# A fitted model's guesses for possibly hypothetical materials (not simulated directly)

According to ML-r²SCAN+rVV10, HgZnSi2As3P [Pc] (at 300 K) has a lattice thermal conductivity without isotope scattering of 4.4 W/m·K. At the ML-r2SCAN level, RuAl₂ [No. 64] shows an isotopically pure average lattice thermal conductivity at 300 K (r2SCAN, BTE) of 14.9 W/m·K. At the ML-r2SCAN level, Ca₂ZnO₃ [No. 15] (at 300 K) shows a lattice thermal conductivity without isotope scattering of 2.60 W/m·K. At the ML-r2SCAN level, TiCoAs [No. 216] (at 300 K) shows a lattice thermal conductivity without isotope scattering of 36 W/m·K.